Estimates, from a fitted model

For each compound: ML-estimated volume per atom [Å³/atom]; ML-estimated thermal conductivity k [W/mK]; ML-estimated highest optical phonon frequency [cm⁻¹]; ML-estimated Debye temperature Θ_D [K]
CuNa₅O₄: 13.67 4.1 570 395
CrZnAg₂Cl₇: 23.2 0.45 370 173
Ba₆La₁₂I₁₇: 37.3 14 130 146
Ca₂KSi₃HO₉: 12.87 1.9 1600 519
Zr₂K₄Si₃O₁₂: 13.91 3.3 1000 528
AsSnH4BrO3F5: 13.71 1.0 2300 224
BaSi₄O₉: 12.45 2.8 1100 605
TmCu2Sn2: 19.70 30 230 252